ML-r2SCAN predicts that Mg9Ga3Ru3N4 in P4/mmm has an E_f of -0.5 eV per atom.